crystal  space group  functional  result
Ni<sub>4</sub>GeAs  #62  ML-r²SCAN  Debye temperature T<sub>D</sub> 343 K
ZnAu<sub>5</sub>Al<sub>6</sub>  #71  ML-r²SCAN  atomisation energy per atom including spin-orbit effects 3.70 eV/atom
AlAs/In0.1875Al0.8125As on GaAs(001)  -  ML-HSE06+SOC  predicted energy gap of AlAs 1.98 eV
barium tin tetrafluoride  #140  ML-r²SCAN  VB1–VB2 splitting 0.013 eV